* HfV2Ga4C2 in P21/m: ML-PBEsol bulk resistivity at room temperature 33 μΩ cm